Machine-learning estimates, not calculations

ML-r2SCAN+rVV10 gives a film of P6_3/mmc AuSn(10-10) on Cmcm chromium monoboride (010) a W_sep of 2.66 J m-2.

ML-r2SCAN+rVV10 predicts that the lithium aluminate (100) (γ-LiAlO2 structure)–vanadium(110) interface (remark: this method failed a lab check: a work of adhesion's change between two substrates) has a W_sep of 0.87 J m-2.

ML-r2SCAN+rVV10 gives Pm-3m TbZn(110) on Imma BaPbO3(001) (remark: this method failed a lab check: work of separation) a W_sep of 3.8 J m-2.

ML-r2SCAN+rVV10 predicts that a film of I4/mcm pentatantalum trisilicide (101) on I4/mcm Ta2Ni(211) has a W_sep of 4.62 J m-2.

ML-r2SCAN+rVV10 gives a film of Pm-3m MgAu(111) on Pm-3m SrTl(110) a W_sep of 1.72 J m-2.

ML-r2SCAN+rVV10 predicts that a film of F-43m aluminum phosphide (110) on P4/nmm lithium hydroxide (001) has a W_sep of 0.22 J m-2.

ML-r2SCAN+rVV10 predicts that Fd-3m YNi2(111) on Pm-3m LuMg(111) has a W_sep of 3.53 J m-2.

ML-r2SCAN+rVV10 gives P21/m TaSe3(001) on Fm-3m ThO2(111) (remark: this method failed a lab check: work of separation) a W_sep of 0.54 J m-2.